Surrogate-model predictions

Compound & Theory & Remark & Interface separation energy [J/m^2] \\
\hline
Cu$_{2}$HgSiTe$_{4}$(103) covered by HoNiSb(110) & estimated r²SCAN+rVV10 & - & 1.2 \\
VB(010) covered by Mo$_{2}$N(100) & estimated r²SCAN+rVV10 & - & 4.8 \\
R-3m Bi(0001) on Pm-3m NbIr3(100) & estimated r²SCAN+rVV10 & - & 2.8 \\
Fd-3m PrMg2(111) on Pnma PtSi(100) & estimated r²SCAN+rVV10 & - & 3.2 \\
R-3m Bi3Se4(0001) on P-3m1 CaI2(0001) & estimated r²SCAN+rVV10 & this method failed a lab check: work of separation & 0.2 \\
I4/mmm HfH2(101) on P63/mmc Cr2AlC(0001) & estimated r²SCAN+rVV10 & - & 3.6 \\
NiAs(10$\bar{1}$0) covered by PdCu$_{3}$(111) & estimated r²SCAN+rVV10 & - & 2.2 \\
Sr$_{3}$BiN(100) covered by YN(100) & estimated r²SCAN+rVV10 & - & 0.7 \\